Formula; Symmetry; Theory; High-frequency dielectric constant ε∞
Lu3Al2Ga3O12; Ia-3d, no. 230; ML-DFT-r2SCAN; 3.68
CdCl2; R-3m, no. 166; ML-DFT-HSE06; 3.19
RaBeSiO4; Cm, no. 8; ML-DFT-r2SCAN; 2.95
BPS4; P-42c, no. 112; ML-DFT-r2SCAN; 4.81
Hf(CO3)2; P-4m2; ML-DFT-r2SCAN; 2.99
Rb4LiSn8PoI3Br16; P1, no. 1; ML-HSEsol; 4.89
Pb4TiMoS8; Cmmm, no. 65; ML-DFT-HSE06; 12.4
Cs2ErGaBr6; P21/c; ML-DFT-r2SCAN; 3.38